# Predictions of a model fitted to DFT for known or invented materials

AgAlTi2O6 (111) surface (Pbam) by ML-r²SCAN+rVV10 => surface formation energy 1.19 J/m²
Co5Ru3Al2 (102) surface (P4/mmm) by ML-r²SCAN => surface formation energy 2.35 J/m²
Zr2AgGa2 (310) surface (P4/mbm) by ML-r²SCAN => surface formation energy 1.75 J/m²
Cu7Te4 (112) surface (Pnma) by ML-r²SCAN+rVV10 => surface formation energy 0.48 J/m²
Ba3RaMg8Zn8Se20 (210) surface (Pbcm) by ML-r²SCAN => surface formation energy 0.51 J/m²
RbBiSe4 (013) surface (P2_12_12_1) by ML-r²SCAN+rVV10 => surface formation energy 0.31 J/m²
RbTaO3 (110) surface (C2/m) by ML-r²SCAN => surface formation energy 0.53 J/m²
AgAuZnAl (F-43m), (110) surface by ML-r²SCAN => surface formation energy 0.84 J/m²
Zr2Ta3Ge4 (102) surface (P2_1/c) by ML-r²SCAN => surface formation energy 1.97 J/m²
AgCrS2 (01-15) surface (R3m) by ML-r²SCAN => surface formation energy 0.64 J/m²
SrMnTi2O6 (100) surface (I4mm) by ML-r²SCAN+rVV10 => surface formation energy 1.32 J/m²
Al3Ru2 (111) surface (P4_132) by ML-r²SCAN => surface formation energy 2.05 J/m²
Ti2Al (I4/mmm), (103) surface by ML-r²SCAN => surface formation energy 1.93 J/m²
C26H16F8P2 (P-1), (1-10) surface by ML-r²SCAN+rVV10 => surface formation energy 0.10 J/m²
ZrSe2S (001) surface (P2_1/m) by ML-r²SCAN => surface formation energy 0.08 J/m²
Ni5Sc7 (001) surface (I4mm) by ML-r²SCAN => surface formation energy 1.22 J/m²
CrRu4Al3 (112) surface (I4/mmm) by ML-r²SCAN => surface formation energy 2.76 J/m²
AlCr2O4 (111) surface (Fd-3m) by ML-r²SCAN => surface formation energy 1.80 J/m²
Rb2PdAs2 (041) surface (Cmcm) by ML-r²SCAN+rVV10 => surface formation energy 0.37 J/m²
Sc10Be3CdAs2S16 (001) surface (P2_1/c) by ML-r²SCAN => surface formation energy 0.54 J/m²
BeGaAlGeN4 (110) surface (Pc) by ML-r²SCAN => surface formation energy 2.08 J/m²
P2Te3 (20-1) surface (C2/m) by ML-r²SCAN+D4 => surface formation energy 0.17 J/m²
Rh2SbPb3 (P6/mmm), (10-10) surface by ML-PBEsol => surface formation energy 0.62 J/m²
Hg2Be3Se5 (30-1) surface (C2) by ML-r²SCAN+rVV10 => surface formation energy 0.49 J/m²